ML-r²SCAN with HSE06's shift gives glassy phosphorus tantalum titanium oxide (Ta/(P+Ta+Ti) = 0.33, Ti/(P+Ta+Ti) = 0.29) (remark: a learned potential made the glass; this method failed a lab check) an estimated Tauc optical gap of 4.33 eV.